Estimated by a model fitted to DFT

I41md TaP(001) on Cmcm FeAl6(001) by ML-predicted r2SCAN+rVV10 → work of separation 4.2 J/m²
film of FeB-type ZrGe(001) on hexagonal Ta2AlC(0001) by ML-predicted r2SCAN+rVV10 → work of separation 4 J/m²
film of body-centered cubic V(110) on TiSi2(001) [Fddd] by ML-predicted r2SCAN+rVV10 → work of separation 5 J/m²
film of cubic TaIr3(100) on cubic CoGa(110) by ML-predicted r2SCAN+rVV10 → work of separation 4.6 J/m²
film of tetragonal NbPd3(112) on orthorhombic PtSi(011) by ML-predicted r2SCAN+rVV10 → work of separation 3.2 J/m²
film of hexagonal Yb3Si5(10-11) on tetragonal SrGa4(101) by ML-predicted r2SCAN+rVV10 → work of separation 1.8 J/m²
film of B35 CoSn(10-10) on trigonal CaCd2P2(10-11) by ML-predicted r2SCAN+rVV10 (remark: this method failed a lab check: work of separation) → work of separation 1.3 J/m²
film of cubic V3Sb(100) on monoclinic NbSe3(001) by ML-predicted r2SCAN+rVV10 → work of separation 2.4 J/m²